Estimated by a model fitted to DFT

cubic C [Fd-3m, no. 227], substitutional Pt neighboring substitutional Si by ML-HSE → complex binding energy (Fermi energy at the valence band edge, > 0 is attractive) 0.16 eV
c-BN, B-site K neighboring an interstitial K atom by estimated HSE → complex binding energy (neutral pair from neutral constituents, > 0 is attractive) 5.55 eV